Ca2Mg2TaSbO8 (space group Pmc21) by ML-HSE06 -> estimated band-gap energy 3.84 eV
potassium lanthanum indium selenide (K$_{2}$LaInSe$_{4}$) (space group No. 10) by ML-HSE06 -> estimated band-gap energy 1.59 eV
ordered CaTe$_{0.25}$S$_{0.75}$ (space group No. 121) by ML-DD-RSH-CAM with spin-orbit coupling -> estimated band-gap energy 4.48 eV
cesium tantalum tungsten nitride (CsTaWN$_{4}$) (space group No. 157) by ML-GW (G₀W₀@r2SCAN) -> estimated band-gap energy 3.08 eV
CsRbTeSnFe$_{2}$ (space group No. 19) by ML-HSE06 -> estimated band-gap energy 1.27 eV
SnPbZrTiO$_{6}$ (space group No. 44) by ML-DD-RSH-CAM with spin-orbit coupling -> estimated band-gap energy 3.40 eV
gallium carbide (Ga$_{5}$C$_{4}$) (space group No. 10) by ML-HSE06 -> estimated band-gap energy 0.00 eV
manganese zirconium tungsten sulfide (MnZrW$_{3}$S$_{12}$) (space group No. 148) by ML-HSE06 -> estimated band-gap energy 0.56 eV
scandium molybdenum oxide (Sc$_{2}$MoO$_{6}$) (space group No. 7) by ML-HSE06 -> estimated band-gap energy 3.65 eV
ordered Sr$_{2}$Ca$_{3}$O$_{13}$P$_{3}$ (space group No. 2) by ML-HSE06 -> estimated band-gap energy 4.93 eV
Ca$_{14}$Al$_{2}$Si$_{7}$Ag$_{14}$O$_{38}$ (space group No. 8) by ML-HSE06 -> estimated band-gap energy 2.63 eV
ordered Cs$_{1.5}$K$_{0.5}$CrF$_{8}$ (space group No. 148) by ML-HSE06 -> estimated band-gap energy 2.28 eV
Li$_{4}$Au intermetallic (space group No. 87) by ML-HSE06 -> estimated band-gap energy 0.00 eV
Al$_{3}$Zn$_{5}$Ag$_{3}$GeAu$_{12}$ (space group No. 10) by ML-HSE06 -> estimated band-gap energy 0.00 eV
MgNi5Pt7Rh2 (space group Cm) by ML-HSE06 -> estimated band-gap energy 0.00 eV
EuAlSeO6 (space group P312) by ML-HSE06 -> estimated band-gap energy 3.02 eV
Rh$_{2}$SbGe (space group No. 11) by ML-HSE06 -> estimated band-gap energy 0.00 eV
V$_{4}$GeO$_{8}$ (space group No. 12) by ML-PBE0 -> estimated band-gap energy 2.82 eV
K3RuF7 (space group P4/mbm) by ML-GW (G₀W₀@r2SCAN) -> estimated band-gap energy 3.63 eV
Ba4LuYGa2O10 (space group P-1) by ML-HSE06 -> estimated band-gap energy 5.15 eV
MgZnMnO4 (space group Imma) by ML-HSE06 -> estimated band-gap energy 3.13 eV
Ir$_{3}$SiB$_{2}$ (space group No. 122) by ML-HSE06 -> estimated band-gap energy 0.00 eV
calcium aluminum niobium oxide (Ca$_{4}$AlNbO$_{8}$) (space group No. 14) by ML-HSE06 -> estimated band-gap energy 4.79 eV
Rb$_{2}$Sn$_{2}$Ge$_{2}$O$_{7}$ (space group No. 43) by ML-HSE06 -> estimated band-gap energy 3.60 eV